formula  symmetry  method  result
Y6BS5  C2/m  ML-r2SCAN  spectral extent of optical hyperbolicity 0.000 eV
SiSbP3O6F8  P-3  ML-r2SCAN+rVV10 and r2SCAN  ωLO,max 1220 1/cm